Within ML-DFT (r2SCAN), Ba4RhPd (C2/c, monoclinic) is found to have a Poisson's ratio (μ) of 0.304.
the interface of Ga0.1875In0.8125P with Ga0.625Al0.375P, pseudomorphic on AlP(001) was studied in ML-HSE06 + spin-orbit coupling, where its estimated E_g(In0.8125Ga0.1875P) equals 1.49 eV.
FrNa7O3 (P3m1, trigonal) was studied in ML-r²SCAN+rVV10, where its N(E_F) with SOC equals 0.150 per eV per atom.
Within ML-DFT (r2SCAN), CaSi2TePdPt (I4/mmm) is found to have a λ × ρ_0 of 21.7 ×10⁻¹⁶ Ω m².